Surrogate-model predictions

| crystal | space group | case | method | result |
|---|---|---|---|---|
| 4H-SiC | P63mc | Hf-on-Si substitution with Sc occupying one Si site as its nearest neighbour | ML-estimated HSE06 | pair binding energy for a Fermi level at mid-gap -0.01 eV |
| diamond cubic Si | Fd3̄m, cubic | complex of a manganese interstitial and a vanadium interstitial | ML-predicted HSE06 | binding energy (positive if they attract) (Mn_i(+1) + vanadium_i(+1) → Mn_i–vanadium_i(+2)) 0.64 eV |
| polar orthorhombic HfO2 | - | Te on O's site next to interstitial O | surrogate HSE06 | fixed-charge binding energy (q = -2) 0.77 eV |